Estimates, from a fitted model

Columns: ML-estimated band gap [eV]; ML-estimated thermal conductivity [W/(m K)]
Na3In0.8Ga0.2P2 is 1.56 1.7
NaGdSiS4 is 3.66 1.3
Sm3BS2.94Se0.06O3 is 2.49 2.0
HoBrO is 5.61 3.4
Sc(InS2)3 is 1.56 1.5
Ag2WSe4 is 1.64 1.1
PbNb2V2O11 is 1.99 1.8
Na6Si2O7 is 5.43 2.7
Cu0.32Bi2Se2.5O0.5 is 0.57 0.61
gold(I) fluoride is 2.39 2.0
AgS4SnY is 1.65 1.2
Hg3PS4F is 2.62 0.50
Y0.94Dy0.06VO4 is 3.75 9
Ba0.94Sr0.06MnO3 is 2.39 2.6
Cd0.2Hg0.8S is 1.17 0.9
CdGe2Na2O6 is 3.86 3.0